Machine-learning estimates, not calculations

Q: What does estimated r²SCAN+rVV10 give for P63mc ZnO(11-20) on F-43m SiGe(110)?
A: The separation work is 2 J/m^2.

Q: What does estimated r²SCAN+rVV10 give for the cubic V$_{3}$Ge(110)/cubic Cu$_{3}$Au(111) interface?
A: The separation work is 3.6 J/m^2.

Task: estimate the estimated r²SCAN+rVV10 result for the tetragonal cadmium tin arsenide (110)/cubic indium phosphide (110) interface.
Answer: separation work 1.5 J/m^2

Q: What does estimated r²SCAN+rVV10 give for the tetragonal K$_{2}$HgO$_{2}$(001)/cubic lanthanum aluminate (110) interface?
A: The separation work is 0.3 J/m^2.

Task: estimate the estimated r²SCAN+rVV10 result for lanthanum(001) on an aluminum nitride (11$\bar{2}$0) substrate (remark: this method failed its lab check).
Answer: ideal work of separation (W$_{sep}$) 1.9 J/m^2

Task: estimate the estimated r²SCAN+rVV10 result for Cmcm ZrSi2(021) on Fm-3m LiBr(110) (remark: this method failed a lab check: work of separation).
Answer: separation work 0.3 J/m^2

Task: estimate the estimated r²SCAN+rVV10 result for the fcc copper(100)/rhombohedral RbErO$_{2}$(10$\bar{1}$4) interface (remark: this method failed a lab check: work of separation).
Answer: separation work 0.9 J/m^2

Q: What does estimated r²SCAN+rVV10 give for the orthorhombic AlGaN$_{2}$(010) [wurtzite (10-10)]/cubic RuGe(100) interface?
A: The separation work is 2.3 J/m^2.

Task: estimate the estimated r²SCAN+rVV10 result for Fm-3m ZrN(100) on Fd-3m YIr2(100).
Answer: separation work 2.8 J/m^2

Q: What does estimated r²SCAN+rVV10 give for the bcc lithium(110)/orthorhombic SrGd$_{2}$O$_{4}$(001) interface (remark: this method failed a lab check: work of separation)?
A: The separation work is 1.2 J/m^2.

Task: estimate the estimated r²SCAN+rVV10 result for the rhombohedral sodium yttrium sulfide (0001)/tetragonal palladium(II) selenide (100) interface.
Answer: separation work 0.5 J/m^2

Q: What does estimated r²SCAN+rVV10 give for the fcc silver(111)/cubic indium antimonide (110) interface (remark: this method failed a lab check: work of separation)?
A: The separation work is 1.1 J/m^2.

Task: estimate the estimated r²SCAN+rVV10 result for the trigonal lithium hexafluorozirconate (10$\bar{1}$0)/orthorhombic Sr$_{2}$Sn(001) interface.
Answer: separation work 0.3 J/m^2

Q: What does estimated r²SCAN+rVV10 give for the cubic erbium antimonide (100)/β-W(110) interface?
A: The separation work is 2.7 J/m^2.

Q: What does estimated r²SCAN+rVV10 give for the hexagonal ZrNi$_{3}$(0001)/tetragonal InGaSb$_{2}$(001) [zincblende (100)] interface (remark: this method failed a lab check: work of separation)?
A: The separation work is 2.4 J/m^2.

Task: estimate the estimated r²SCAN+rVV10 result for R-3m CdCl2(0001) on P21/c La2SiO5(010).
Answer: separation work 0.4 J/m^2